Cr3Al (space group P63/mmc), Al and Cr on each other's sites, charge: 0; ML-DFT (r2SCAN); total energy change on exchanging the positions of two nearby atoms 0.51 eV